# Values estimated by a neural network for possibly hypothetical materials

Within ML-r²SCAN with HSE06 band edges, ScNi₂/InAs(100) (remark: this method failed a lab check) is found to have an n-type barrier height of -0.55 eV.